Estimates for ideal, clean interfaces

Pm3̄m VRh₃(110) on F4̄3m CuI(110) by ML-estimated r²SCAN+rVV10 (remark: this method failed a lab check: work of separation) → ideal work of separation 1.78 J/m2
P4/nmm Ta2Se(001) on P6/mmm NbB2(10-11) by ML-estimated r²SCAN+rVV10 → ideal work of separation 0.63 J/m2
Fm3̄m Na₂O(110) on P6₃/mmc SrAgP(101̄0) by ML-estimated r²SCAN+rVV10 → ideal work of separation 0.66 J/m2
P3̄m1 CaMg₂Sb₂(0001) on F4̄3m GaAs(111)A by ML-estimated r²SCAN+rVV10 → ideal work of separation 0.95 J/m2